GaAlSeS2 (space group Cm); ML-G0W0 with spin-orbit coupling; predicted bandgap: 3.49 eV